compound	space group	functional	elastic stiffness constant C66 [GPa]
Au2 La1 Sb1	Pmmn, orthorhombic	ML-r²SCAN	22.2
Ag9 Al4 Mg6 Sr5	P4/mmm, tetragonal	ML-r²SCAN	25.4
Sr4Hf4Zn5Pt2Au	P21/m	ML-r²SCAN	31.2
Au3 Sc4 Sn1	P4/mmm, tetragonal	ML-r²SCAN	43.7
Co3 Mo1 Sc2	Cmmm, orthorhombic	ML-r²SCAN	68.3
Ba2 Cd1 Ga3 Pt4	P-4m2, tetragonal	ML-r²SCAN	1.0
Mg3 Nb1 Pt4	P4/mmm, tetragonal	ML-r²SCAN	60.8
Ir3 Mn1 Zr2	Cmmm, orthorhombic	ML-r²SCAN	87.8